Neural-network predictions for materials that may not exist (not calculations)

ML-r2SCAN meta-GGA run on tetragonal Ba2Hf2Zr4Zn9Rh (I4/mmm, #139) finished: reflectivity (550 nm) = 52.7 %
ML-r2SCAN meta-GGA run on tetragonal Ca2Rh5GaP2 (P4/mbm, #127) finished: reflectivity (550 nm) = 50.5 %
ML-r2SCAN meta-GGA run on Li4Zn11Cu9 (P3m1) finished: reflectivity (550 nm) = 76.7 %
ML-r²SCAN+rVV10 run on rhombohedral La8AsP3Te4 (R-3m, #166) finished: reflectivity (550 nm) = 26.9 %
ML-r2SCAN meta-GGA run on hexagonal Sc2Sb (P-62m, #189) finished: reflectivity (550 nm) = 36.6 %
ML-r2SCAN meta-GGA run on Pd4Ag3Sb (I4/mmm) finished: reflectivity (550 nm) = 55.9 %
ML-r2SCAN meta-GGA run on MoMg5 (P321) finished: reflectivity (550 nm) = 56.1 %
ML-r2SCAN meta-GGA run on PdPt6Cu (Fm-3m) finished: reflectivity (550 nm) = 75.8 %
ML-r2SCAN meta-GGA run on tetragonal GdY4InTe3MoS (P4/nmm, #129) finished: reflectivity (550 nm) = 34.9 %
ML-r2SCAN meta-GGA run on rhombohedral Ba4CuSi3Pd4Pt4 (R3m, #160) finished: reflectivity (550 nm) = 45.4 %
ML-r2SCAN meta-GGA run on trigonal YBe4VC4 (P-3m1, #164) finished: reflectivity (550 nm) = 37.9 %
ML-r2SCAN meta-GGA run on orthorhombic Li4Cu5Pd12C9 (Immm, #71) finished: reflectivity (550 nm) = 50.6 %
ML-r2SCAN meta-GGA run on orthorhombic Y2Mn3Ru (Fmmm, #69) finished: reflectivity (550 nm) = 53.6 %
ML-r2SCAN meta-GGA run on Zr2Zn3Cu10Au5 (P-1) finished: reflectivity (550 nm) = 59.1 %
ML-r2SCAN meta-GGA run on orthorhombic Y2ScZnN (Immm, #71) finished: reflectivity (550 nm) = 47.1 %
ML-r2SCAN meta-GGA run on monoclinic Ca2Pd3Al (Cm, #8) finished: reflectivity (550 nm) = 55.8 %
ML-r2SCAN meta-GGA run on tetragonal Sr2Cu3AuSi4 (P-4m2, #115) finished: reflectivity (550 nm) = 50.6 %
ML-r2SCAN meta-GGA run on monoclinic La3ZrIn16Ni12 (C2/m, #12) finished: reflectivity (550 nm) = 53.2 %
ML-r2SCAN meta-GGA run on monoclinic NiB2Zn (Cm, #8) finished: reflectivity (550 nm) = 49.5 %
ML-r2SCAN meta-GGA run on trigonal In2Si (P-3, #147) finished: reflectivity (550 nm) = 72.2 %
ML-r²SCAN+rVV10 run on Y2Pt2Fe (P4/mbm) finished: reflectivity (550 nm) = 52.1 %
ML-r2SCAN meta-GGA run on tetragonal La2Ga2In (P4/mbm, #127) finished: reflectivity (550 nm) = 58.0 %
ML-r2SCAN meta-GGA run on Sn3PtIn2 (I4mm) finished: reflectivity (550 nm) = 72.9 %
ML-r2SCAN meta-GGA run on ScHfAg2Au2 (P3m1) finished: reflectivity (550 nm) = 48.6 %